# Output of a DFT surrogate for known or invented materials (not simulated directly)

Calculations on RbNH2SO3 (space group P21/c) with ML-DFT-r2SCAN yield an electronic polarisability of 8 Å³ per formula unit.
With ML-DFT-r2SCAN, we obtain for BaCaY4O8 (space group Pmc21) an electronic polarisability of 24 Å³ per formula unit.
With ML-DFT-HSE06, we obtain for BaGe(BO3)2 (space group R-3) an electronic polarisability of 11 Å³ per formula unit.
Calculations on Li2PdCl4 (space group Cmce) with ML-DFT-r2SCAN yield an electronic polarisability of 15 Å³ per formula unit.
Calculations on Al2NCl3 (space group Ibam) with ML-DFT-HSE06 yield an electronic polarisability of 12 Å³ per formula unit.
With ML-r2SCAN and r2SCAN+rVV10, we obtain for Ag2MgSnS4 (space group I-4) an electronic polarisability of 28 Å³ per formula unit.
Calculations on LaGa6As3S7 (space group Cm) with ML-DFT-HSE06 yield an electronic polarisability of 58 Å³ per formula unit.
With ML-DFT-HSE06, we obtain for C7H6B4Ca (space group Imma) an electronic polarisability of 22 Å³ per formula unit.
Calculations on Sr2CdHfS5 (space group Cmc21) with ML-DFT-HSE06 yield an electronic polarisability of 31 Å³ per formula unit.
With ML-DFT-HSE06, we obtain for Cs2NaLi15Sb4P2 (space group Pc) an electronic polarisability of 59 Å³ per formula unit.
With ML-DFT-r2SCAN, we obtain for Rb2Zr4S9 (space group C2/m) an electronic polarisability of 59 Å³ per formula unit.
Calculations on Sn3Se2S4 (space group Pna21) with ML-DFT-HSE06 yield an electronic polarisability of 39 Å³ per formula unit.
Calculations on C6H10N4O8S2Mg (space group P-1) with ML-r2SCAN and r2SCAN+rVV10 yield an electronic polarisability of 26 Å³ per formula unit.
With ML-r2SCAN and r2SCAN+rVV10, we obtain for AsOF (space group P21) an electronic polarisability of 4.7 Å³ per formula unit.
Calculations on Li8Mg8AsP7 (space group F-43m) with ML-DFT-r2SCAN yield an electronic polarisability of 56 Å³ per formula unit.
With ML-DFT-HSE06, we obtain for Ra2Y(CO3)2F3 (space group Pbcn) an electronic polarisability of 18 Å³ per formula unit.
Calculations on BaCuSbOS2 (space group P21/m) with ML-DFT-r2SCAN yield an electronic polarisability of 21 Å³ per formula unit.
With ML-DFT-HSE06, we obtain for MgTaF6 (space group P-1) an electronic polarisability of 7 Å³ per formula unit.
Calculations on Mn4CrInMo2O16 (space group P-1) with ML-DFT-HSE06 yield an electronic polarisability of 40 Å³ per formula unit.
Calculations on Pb2NiNpO8 (space group Cmmm) with ML-DFT-HSE06 yield an electronic polarisability of 22 Å³ per formula unit.
With ML-DFT-HSE06, we obtain for Cd2TeO4 (space group C2/c) an electronic polarisability of 14 Å³ per formula unit.
Calculations on BaTi2Ge2B2O12 (space group P1) with ML-DFT-r2SCAN yield an electronic polarisability of 27 Å³ per formula unit.
With ML-DFT-r2SCAN, we obtain for LiSr2AgB2S6 (space group P21/c) an electronic polarisability of 32 Å³ per formula unit.
With ML-r2SCAN+U+rVV10 and HSE06, we obtain for Fr3Mo2Cl9 (space group P63/mmc) an electronic polarisability of 41 Å³ per formula unit.
With ML-DFT-r2SCAN, we obtain for Mg2CaSc2O6 (space group I4/mmm) an electronic polarisability of 14 Å³ per formula unit.
With ML-DFT-HSE06, we obtain for CsMnO4 (space group Pnma) an electronic polarisability of 10 Å³ per formula unit.
Calculations on Na2CuZnF6 (space group P21/c) with ML-DFT-HSE06 yield an electronic polarisability of 8 Å³ per formula unit.
With ML-DFT-HSE06, we obtain for CdGaSbSe (space group R3m) an electronic polarisability of 20 Å³ per formula unit.
Calculations on Cd6PtO8 (space group Fm-3m) with ML-PBEsol+U yield an electronic polarisability of 30 Å³ per formula unit.
Calculations on Ca3Zn12Te5Se10 (space group P-1) with ML-DFT-HSE06 yield an electronic polarisability of 81 Å³ per formula unit.
With ML-r2SCAN and r2SCAN+rVV10, we obtain for VF4 (space group C2/m) an electronic polarisability of 5.2 Å³ per formula unit.
With ML-DFT-HSE06, we obtain for Sr2RhH5 (space group I4mm) an electronic polarisability of 16 Å³ per formula unit.